Crystal; Space group; System; Method; Remark; Result
Li3CoFeS4; Cm; Fe on Co's site; ML-r²SCAN+rVV10 with HSE06 band edges; further charges may be stable; transition level above valence band (+1/0) 0.96 eV
ordered Mg0.875Cd0.0625Zn0.0625O; P4/mmm, tetragonal; -; ML-r2SCAN; -; electronic permittivity 3.23
amorphous Fe71N15H14 at 2.304 g/cm³; -; -; ML-r2SCAN; a learned potential made the glass; static dielectric constant 13.3
AgMg2ScS4; P21/c; -; ML-r2SCAN; -; electronic permittivity by r2SCAN 6.51
MgY3Si5B4; Cmmm, orthorhombic; -; ML-r2SCAN; -; formation energy -0.48 eV per atom
(411)-oriented Ni8Ge surface; I4/mmm, tetragonal; -; ML-r2SCAN; -; work function 4.68 eV
MnW on amorphous Al2O3; -; -; ML-r2SCAN; a learned potential made the glass; unrelaxed work of separation 2.53 J/m²
Rh2Rb2FrBr9; P-3m1, trigonal; -; ML-r²SCAN+rVV10; -; formation energy -1.19 eV per atom
amorphous Sr42Si34Y13Al11 oxide; -; -; an ML model of a learned potential; -; density 3.79 g/cm³
Ca2NiTeO6; P1; at 300 K; ML-r²SCAN+U; -; isotopically pure lattice thermal conductivity 4.7 W/(m K)
Zn3Si2O5(OH)4 bilayer (space group No. 185); -; -; ML-r²SCAN+rVV10; this method failed a lab check; work of separation 0.349 J/m²
Ag3ZrPoI5; Cm; -; ML-r²SCAN+rVV10; -; bulk modulus 18.9 GPa
KN2H6Br; C2/c, monoclinic; -; ML-r²SCAN+rVV10; -; predicted band gap 4.63 eV
Bi2Ba2O5; P21/c, monoclinic; Y(Ba), in the growth limit that most favours this defect; ML-r²SCAN with HSE06 band edges; further charges may be stable; formation energy with Fermi level in mid gap 0.39 eV
NiGe on Cd2SeTe(110); -; -; ML-r2SCAN; -; interface energy 1.10 J/m²
BaAl4O7; Pnma; Cd on Al's site, in the growth that favours it most; ML-r²SCAN with HSE06 band edges; further charges may be stable; formation energy with Fermi level in mid gap 1.51 eV
amorphous Ca51Co45Ta4 oxide; -; -; ML-r²SCAN with HSE06's shift; "a learned potential made the glass; this method failed a lab check"; predicted Tauc gap 4.00 eV
(10-10)-oriented CoSrOSe surface; P63mc, hexagonal; -; ML-r2SCAN; -; surface energy 0.61 J/m²
amorphous Hf60La25Si15 oxynitride with 19% N; -; -; ML-r²SCAN+rVV10; a learned potential made the glass; Young's modulus 118 GPa
Re2Nb2Ba3K2O13; Cmcm, orthorhombic; -; ML-r2SCAN; -; formation energy -2.62 eV per atom
single-layer ZrS2/1T-TaS2; -; -; ML-r²SCAN+rVV10 with HSE06 band edges; this method failed a lab check; electron barrier 0.35 eV
KBiP2S6; R3; (02-21) surface; ML-r²SCAN+rVV10; -; ionization energy 5.86 eV
SnO(001) on top of MoSe2(0001); -; -; ML-r²SCAN+rVV10 with HSE06 band edges; -; valence offset (film less substrate) 0.80 eV
Sn2CaO5; C2/c, monoclinic; -; ML-r²SCANh; without LO-TO splitting; highest zone-center phonon 760 cm⁻¹